# ML estimates for known or invented materials

1. Ba₂Bi₂Sb₅Au₂C₂ in C2/m: ML-r2SCAN+rVV10 imaginary dielectric function ε2 (interband only) at 1.25 eV 22.6
2. Cu2FeSiTe4 in I-42m: ML-r2SCAN meta-GGA average phonon wavenumber 150 1/cm
3. Pm-3m TaIr3(111) on Fm-3m HfO2(111): ML-r2SCAN+rVV10 interfacial dipole energy 0.86 eV
4. Sc₂MnW₉C₃ (scandium manganese tungsten carbide) in Cmmm: ML-r2SCAN meta-GGA figure of merit ρ0λ 20.2 ×10⁻¹⁶ Ω m²
5. Y₂GaN (yttrium gallium nitride) in Cmcm: ML-r2SCAN+rVV10 imaginary dielectric function ε2 (interband only) at 1.25 eV 14.0
6. ordered Mg₀.₅Cd₀.₅GeAs₂ in I-4, In substituting for Cd (In_Cd): ML-r2SCAN+rVV10 with HSE06 band edges (remark: further charges may be stable) Ec − ε(0/1+) 0.00 eV
7. 2D layered perovskite caesium antimony iodide: ML-r2SCAN+rVV10 shifted to the HSE06 gap RI at 589 nm (along c) 2.99
8. PdMo₂TiZrO₁₀ in P-1: ML-r2SCAN shifted to the HSE06 gap limiting efficiency of a 0.5-micrometre-thick solar cell based on the direct absorption spectrum 19.2 %